# Neural-network predictions for known or invented materials (not first-principles results)

K on GaN(10-10) by ML-r2SCAN => interface energy 1.45 J/m²
Ti2Co2GeTe (P-4m2) by ML-r2SCAN => electronic permittivity by r2SCAN 18.9
Er$_{2}$Au$_{2}$Sn(211) surface (P4$_{2}$/mnm) by ML-r2SCAN => work function 3.78 eV
Ba$_{x}$Sr$_{1-x}$HfO$_{3}$ (x = 0.5)/Sr$_{0.5}$Ca$_{0.5}$Sn$_{0.25}$Ti$_{0.75}$O$_{3}$, strained to PbTiO$_{3}$ (001) by an ML model of a dielectric-dependent hybrid with spin–orbit coupling (remark: this method failed a lab check) => hole barrier from the first layer into the second -0.29 eV
InGaO$_{3}$ (P6$_{3}$/mmc), Al incorporated on the Ga sublattice ($\mathrm{Al_{Ga}}$), growth conditions most conducive to defect formation by ML-r2SCAN with HSE06 band edges (remark: further charges may be stable) => formation energy with Fermi level in mid gap 0.15 eV
PtS$_{2}$ monolayer supported on Mo (110) by ML-r2SCAN+rVV10 with HSE06 band edges (remark: this method failed a lab check) => electron barrier 1.30 eV
ZnSb$_{3}$O$_{8}$ (Immm) by ML-r2SCAN => estimated band gap 0.00 eV
Pd2B (Pnma), Pd and B on each other's sites, charge: 0 by ML-r2SCAN => energy to exchange two nearby atoms 2.70 eV
monolayer MoSSe (S side down) on Ti(11-20) by ML-r2SCAN+rVV10 => unrelaxed work of separation 5.00 J/m²
BaHfN$_{2}$ (001) [P4/nmm]/Ca$_{2}$Si (001) [Pnma] junction by ML-r2SCAN+rVV10 with HSE06 band edges => valence offset (film less substrate) -1.68 eV
Ag2Cd3Cl8 (C2/m), Cu on Cd's site, in the growth that favours it most by ML-r2SCAN+rVV10 with HSE06 band edges (remark: further charges may be stable) => formation energy with Fermi level in mid gap 0.23 eV
Y$_{2}$MgO$_{4}$(10-1) surface (P2$_{1}$/m) by an ML model of the study of adsorption in HSE06 (starting from r2SCAN's structures) => adsorption energy of F by HSE06 1.00 eV
ScBeNi (Pmm2) by ML-r2SCAN => formation energy -0.34 eV per atom
Sr$_{2}$GaInTe$_{5}$ (Cmc2$_{1}$) by ML-r2SCAN+rVV10 => mean electron effective mass 0.28 electron masses
Zn3Si2Ru4PtAu2 (P3m1) by ML-r2SCAN => shear modulus 69 GPa
non-crystalline HfZrSiLaO$_{x}$ (Hf:Zr:Si:La = 51:33:9:7) by ML-r2SCAN with HSE06's shift (remark: a learned potential made the glass; this method failed a lab check) => estimated Tauc gap 5.36 eV